According to ML-r2SCAN meta-GGA, Y4Cu10AsPt11Rh (Pmmm, #47) has an estimated band gap of 0.00 eV.